Estimates from a network trained on simulations for real and hypothetical materials (not calculations):

Task: estimate the ML-r²SCAN+U result for Cu2FePO6 in P1.
Answer: elastic modulus (E) 156 GPa

Q: What does ML-r²SCAN give for HfScAgS₄ in Imma?
A: The elastic modulus (E) is 72 GPa.

Q: What does ML-r²SCAN give for ZrBa₃O₅ in C2/m?
A: The elastic modulus (E) is 98 GPa.

Q: What does ML-r²SCAN+rVV10 give for LaAuSb2 in P4/nmm?
A: The elastic modulus (E) is 82 GPa.

Q: What does ML-r²SCAN give for IrMnSi₂ in P2₁?
A: The elastic modulus (E) is 248 GPa.

Task: estimate the ML-r²SCAN result for RhAsS in Pmn2₁.
Answer: elastic modulus (E) 228 GPa

Q: What does ML-r²SCAN give for La₃CN₂ in Immm?
A: The elastic modulus (E) is 132 GPa.

Q: What does ML-r²SCAN give for AlLa₂Si in P2₁/m?
A: The elastic modulus (E) is 93 GPa.

Task: estimate the ML-r²SCAN+rVV10 result for C32H36N8O2Tl2 in P-1.
Answer: elastic modulus (E) 13.1 GPa

Task: estimate the ML-r²SCAN result for Li2Sn6MoH9RhW3 in Cmmm.
Answer: elastic modulus (E) 124 GPa

Task: estimate the ML-r²SCAN result for SrCa3Al6Ge2Rh8 in P21/m.
Answer: elastic modulus (E) 117 GPa

Task: estimate the ML-r²SCAN result for Sc6AlSi2 in Pna21.
Answer: elastic modulus (E) 117 GPa